C13H16O5 in C2 by ML-r2SCAN+rVV10 => estimated bandgap energy 4.0 eV
amorphous Ge53Se34Te13 by ML-r2SCAN+rVV10 (remark: a learned potential made the glass) => volumetric mass density 5.0 g cm⁻³
film of crystalline TaIn on a-ZrO2, with 2 O/nm² at the interface by ML-r2SCAN (remark: a learned potential made the glass; this method failed a lab check) => effective work function 3.9 eV
C49 ZrSi2(010) on rhombohedral MgCN2(01-12) by ML-r2SCAN+rVV10 with HSE06 band edges (remark: this method failed a lab check) => barrier height ΦBn 1.4 eV
amorphous P0.82Hf0.15Ba0.03O2.38 by ML-r2SCAN+rVV10 (remark: a learned potential made the glass) => volumetric mass density 3.3 g cm⁻³
Al4SrO6 in C2/m by ML-r2SCAN => hole effective mass 1.5 m₀
Rb2ZnU3S8 in R3m, (11-20) surface by ML-BEEF-vdW, on RPBE's structures => E_ads(O) from BEEF-vdW -0.8 eV
interface of KTa0.75Nb0.25O3 with SrZr0.5Hf0.5O3, strained to Sr0.5Pb0.5Zr0.5Ti0.5O3 (001) by an ML model of a dielectric-dependent hybrid + spin-orbit coupling (remark: this method failed a lab check) => valence band offset (KTa0.75Nb0.25O3 relative to SrZr0.5Hf0.5O3) 0.4 eV
amorphous Ga19Ge37Se35Te9 by ML-r2SCAN+D3 (remark: a learned potential made the glass) => formation energy -0.2 eV per atom
amorphous Si0.59Y0.41OxNy (N/(N+O) = 0.28) by ML-r2SCAN with HSE06's shift (remark: a learned potential made the glass; this method failed a lab check) => estimated Tauc optical gap 4.9 eV
Gd2CCl in P6_3/mmc by ML-r2SCAN+D4 => estimated bandgap energy 0.0 eV
Nd4Cu3Sb8 in I-42m by ML-r2SCAN+rVV10 => formation energy per atom -0.8 eV per atom
interface of In0.9375Ga0.0625As0.6875P0.3125 with In0.625Al0.125Ga0.25As, strained to InP (001) by ML-HSE06 + spin-orbit coupling (remark: this method failed a lab check) => conduction band offset (In0.625Al0.125Ga0.25As relative to In0.9375Ga0.0625As0.6875P0.3125) 0.1 eV
interface of BaHf0.75Ti0.25O3 with KTa0.25Nb0.75O3, strained to BiIn0.75Lu0.25O3 (001) by an ML model of a dielectric-dependent hybrid + spin-orbit coupling (remark: this method failed a lab check) => conduction band offset (KTa0.25Nb0.75O3 relative to BaHf0.75Ti0.25O3) -1.3 eV
AlAuMn in P6_3/mmc by ML-r2SCAN => bulk modulus B0 118 GPa
C11H21NO4 in P1 by ML-r2SCAN+U => estimated bandgap energy 5.3 eV